Machine-learning estimates, not calculations

Task: estimate the ML-estimated HSE06 result for the first-neighbour pair formed by an extra Cr atom between lattice sites and substitutional B on the Ga site in alpha-GaN (remark: shallow levels aren't counted).
Answer: transition level for +3/+2 relative to the VBM 0.64 eV